Estimated by a model fitted to DFT

ML-estimated r2SCAN+rVV10 predicts that hexagonal Ru(10-10)/M-LiTa3O8(010) (remark: this method failed a lab check: work of separation) has a work of separation of 1.8 J/m².
ML-estimated r2SCAN+rVV10 gives rhombohedral NaErS2(10-14)/orthorhombic CoAsS(100) a work of separation of 0.74 J/m².
ML-estimated r2SCAN+rVV10 predicts that Pnnm FeP2(001) on I41/amd ScPO4(110) has a work of separation of 0.72 J/m².
ML-estimated r2SCAN+rVV10 predicts that half-Heusler LiAlSi(100)/tetragonal Ba3TiS5(001) has a work of separation of 1.26 J/m².
ML-estimated r2SCAN+rVV10 gives orthorhombic ScSi(010)/cubic Si(111) (remark: this method failed a lab check: work of separation) a work of separation of 2.27 J/m².
ML-estimated r2SCAN+rVV10 predicts that MAX-phase Ti2GaN(0001)/cubic CdSe(100) (remark: this method failed a lab check: work of separation) has a work of separation of 2.69 J/m².
ML-estimated r2SCAN+rVV10 predicts that cubic InAs(100)/tetragonal Ba2ZrO4(001) has a work of separation of 0.92 J/m².
ML-estimated r2SCAN+rVV10 gives I4/mcm Cr5B3(112) on P3121 IrGe4(10-10) a work of separation of 4.08 J/m².